# Learned estimates of DFT results for materials that may not exist (not calculations)

With ML-r2SCAN meta-GGA, we obtain for YHfMoRu3 (R-3m, rhombohedral) a reflectance (450 nm) of 58.3 %.